Surrogate-model predictions for possibly hypothetical materials (not calculations).

compound & symmetry & theory & plasma frequency [eV] \\
\hline
orthorhombic MoMnFe & Imma & ML-r2SCAN & 2.59 \\